Estimated by a model fitted to DFT

According to ML-estimated r²SCAN+rVV10, hexagonal TaB₂(0001) deposited on cubic CdTe(111)A (remark: this method failed a lab check: work of separation) has an ideal work of separation of 2.11 J/m2.

At the ML-estimated r²SCAN+rVV10 level, tetragonal PdHg(110) deposited on orthorhombic AuSn₄(001) shows an ideal work of separation of 1.48 J/m2.